ScSb3Te6 in Cm by ML-r2SCAN+rVV10 => hole effective mass 0.35 m_e
a-Hf₀.₆₄Al₀.₃₆O₀.₂₇N₁.₀₃ by ML-r2SCAN+rVV10 (remark: a learned potential made the glass) => material density 8.20 g/cm3
Au₉BaBi₂ in R-3m, (01-15)-oriented surface by ML-RPBE => ΔE_N (RPBE) 1.59 eV
MgMnSe₂ in P-4m2, (001)-oriented surface by ML-DFT (r2SCAN) => specific surface energy 0.71 J/m²
Cu₃PtSr₂ in R-3m, (11-23)-oriented surface by ML-DFT (r2SCAN) => vacuum work function 2.66 eV
C₁₄H₁₄AgN₅O₂ in P2/c by ML-hybrid DFT (HSE06) => predicted energy band gap 3.41 eV
amorphous Ti88Ba12 oxynitride with 35% N by ML-r2SCAN+rVV10 (remark: a learned potential made the glass) => ΔE_form -2.68 eV/atom
double perovskite DyNbO₆Sr₂, pair of Dy_Sr and Sr_Dy antisite defects, charge: 0 by ML-DFT (r2SCAN) => energy required to interchange two atoms on nearby lattice sites 1.53 eV